Surrogate-model predictions

At the surrogate HSE level, Ba on Si's site next to interstitial K in α-quartz SiO2 in P3221 (remark: shallow levels aren't counted) shows a (+/0) thermodynamic transition level above the valence band edge of 1.91 eV.

At the estimated HSE level, Si on Zr's site next to interstitial N in HfZrO4 in Pc (an ordered alloy) (remark: shallow levels aren't counted) shows a (3+/2+) thermodynamic transition level above the valence band edge of 1.75 eV.

According to ML-HSE, Si on Al's site next to interstitial Be in wurtzite AlN in P63mc (remark: shallow levels aren't counted) has a (+/-) thermodynamic transition level above the valence band edge of 5.02 eV.

According to estimated HSE, Lu(Hf)-F(O) in ferroelectric orthorhombic hafnium dioxide (remark: shallow levels aren't counted) has a (0/2-) thermodynamic transition level above the valence band edge of 5.62 eV.

According to ML-predicted HSE, Nᵢ-C(N) in wurtzite gallium(III) nitride (remark: shallow levels aren't counted) has a (4+/3+) thermodynamic transition level above the valence band edge of 0.33 eV.

At the ML-predicted HSE level, Ag on Hf's site next to In on Hf's site in HfSiO4 in I41/amd (remark: shallow levels aren't counted) shows a (-/2-) thermodynamic transition level above the valence band edge of 1.09 eV.

According to ML-predicted HSE, Cl on O's site next to interstitial Co in α-Al2O3 in R-3c (remark: shallow levels aren't counted) has a (2+/+) thermodynamic transition level above the valence band edge of 6.12 eV.

According to ML-HSE, As on O's site next to interstitial Cl in β-Ga2O3 in C2/m (remark: shallow levels aren't counted) has a (2+/0) thermodynamic transition level above the valence band edge of 2.18 eV.

According to ML-estimated HSE, Ba on La's site next to Re on La's site in hexagonal La2O3 in P-3m1 (remark: shallow levels aren't counted) has a (2+/+) thermodynamic transition level above the valence band edge of 1.93 eV.

According to estimated HSE, Niᵢ-S(Si) in diamond cubic elemental silicon (remark: shallow levels aren't counted) has a (2+/+) thermodynamic transition level above the valence band edge of 0.39 eV.

At the ML-predicted HSE level, Si(O)-La(Zr) in monoclinic zirconium oxide in #14 (remark: shallow levels aren't counted) shows a (-/2-) thermodynamic transition level above the valence band edge of 3.69 eV.

According to ML-HSE, S(N)-F(N) in hexagonal boron nitride (remark: shallow levels aren't counted) has a (2+/+) thermodynamic transition level above the valence band edge of 1.66 eV.

According to estimated HSE, V(Si)-In(Si) in β-trisilicon tetranitride (remark: shallow levels aren't counted) has a (+/0) thermodynamic transition level above the valence band edge of 0.5 eV.

According to ML-predicted HSE, Liᵢ-Cu(C) in 3C-carborundum in #216 (remark: shallow levels aren't counted) has a (2+/+) thermodynamic transition level above the valence band edge of 0.09 eV.

According to ML-estimated HSE, Fe(La)-Ca(La) in rhombohedral lanthanum aluminum oxide in #167 (remark: shallow levels aren't counted) has a (2+/+) thermodynamic transition level above the valence band edge of 0.19 eV.

At the ML-HSE level, Kᵢ-Hf(Y) in C-type yttrium(III) oxide (remark: shallow levels aren't counted) shows a (+/0) thermodynamic transition level above the valence band edge of 5.05 eV.

According to ML-predicted HSE, Se(S)-Ga(Mo) in 2H-molybdenum(IV) sulfide (remark: shallow levels aren't counted) has a (-/2-) thermodynamic transition level above the valence band edge of 0.58 eV.

At the ML-HSE level, interstitial K next to interstitial Ni in Si2N2O in Cmc21 (remark: shallow levels aren't counted) shows a (+/-) thermodynamic transition level above the valence band edge of 4.86 eV.

At the ML-predicted HSE level, Be on C's site next to Mn on C's site in C in Fd-3m (remark: shallow levels aren't counted) shows a (2+/+) thermodynamic transition level above the valence band edge of 0.44 eV.

At the estimated HSE level, As on In's site next to P on In's site in bixbyite In2O3 in Ia-3 (remark: shallow levels aren't counted) shows a (2+/+) thermodynamic transition level above the valence band edge of 2.56 eV.

According to ML-predicted HSE, Si(O)-Si(Cu) in cuprite dicopper oxide (remark: shallow levels aren't counted) has a (0/-) thermodynamic transition level above the valence band edge of 1.82 eV.

At the ML-estimated HSE level, Mnᵢ-Ca(Mg) in periclase (magnesia) (remark: shallow levels aren't counted) shows a (3+/2+) thermodynamic transition level above the valence band edge of 1.67 eV.

At the estimated HSE level, Liᵢ-Sb(Ga) in 3C-gallium(III) phosphide (remark: shallow levels aren't counted) shows a (+/-) thermodynamic transition level above the valence band edge of 2.2 eV.

According to ML-HSE, Sb(Si)-P(Si) in zirconium orthosilicate (ZrSiO₄) in #141 (remark: shallow levels aren't counted) has a (0/2-) thermodynamic transition level above the valence band edge of 5.67 eV.

According to surrogate HSE, Liᵢ-V(O) in wurtzite zinc(II) oxide in #186 (remark: shallow levels aren't counted) has a (3+/+) thermodynamic transition level above the valence band edge of 1.14 eV.